Compound	Space group	System	Functional	Remark	Result
Al–Y–Sc–O–N glass (20.7 at.% Al, 18.5 at.% Y, 3.9 at.% Sc, 41.6 at.% O and 15.4 at.% N)	-	-	ML-hybrid DFT (HSE06)	a learned potential made the glass	predicted gap with tail states 3.88 eV
AgMg2AlS4	No. 31	(110) facet	ML-RPBE	-	adsorption energy of OH by RPBE 0.86 eV
interface between CdCo and Al2O3	-	-	ML-DFT (r2SCAN)	a learned potential made the glass	unrelaxed work of separation 0.48 J/m²
single-layer SnSe2/Mo(111)	-	-	ML-r2SCAN+rVV10 with HSE06 band edges	this method failed a lab check	electron barrier 0.34 eV
amorphous SiO2/HfO2 with an oxide layer of 75% W and 25% Sr	-	-	ML-DFT (r2SCAN)	a learned potential made the glass; this method failed a lab check; the HfO2 is largely crystalline	threshold shift -0.499 V
Li2NbCo5MoO14	No. 147	-	ML-DFT (r2SCAN)	-	bulk modulus 119 GPa
interface between crystalline Ta3SiN4 and Al2O3, interfacial oxygen 4.5 nm⁻²	-	-	ML-DFT (r2SCAN)	a learned potential made the glass; this method failed a lab check	effective work function 4.72 eV
HfGa2/GaN(10-10) Schottky junction	-	-	ML-DFT (r2SCAN)	-	interface energy 0.88 J/m²
Al11O15N	No. 1	Ge at the O position	ML-r2SCAN with HSE06 band edges	further charges may be stable	transition level above valence band (0/-1) 3.74 eV
Ia-3 In2O3(100) on P4/mbm KAlF4(001)	-	-	ML-r2SCAN+rVV10 with HSE06 band edges	-	valence offset (film less substrate) 2.55 eV
La3InO6	Cmc21	(100) surface	ML-DFT (r2SCAN)	-	ionization potential 4.39 eV
Al–Ta–O glass (20.3 at.% Al, 14.1 at.% Ta and 65.6 at.% O)	-	-	ML-r2SCAN+rVV10	a learned potential made the glass	formation energy -3.12 eV/atom
BaLa2FeTe5	No. 140	-	ML-r2SCAN+rVV10	-	mean electron mass 3.1 electron masses
Zr2Ga6GeO15	No. 1	(-132) facet	ML-DFT (r2SCAN)	-	surface energy 1.21 J/m²
Ga(010)–MgWO4(010) interface	-	-	ML-r2SCAN+rVV10 with HSE06 band edges	-	electron barrier 0.85 eV
GaGeTeSe glass (atomic ratio Ga:Ge:Te:Se = 9:31:36:24)	-	-	ML-r2SCAN+rVV10	a learned potential made the glass	formation energy -0.12 eV/atom